These calculated values have been blurred a little, so none is exact

Task: estimate the approximate HSE06 result for a nearest-neighbor pair of Ge replacing a Si atom and Ga at a Si site in 4H-SiC.
Answer: equilibrium binding energy at the valence band's top -0.43 eV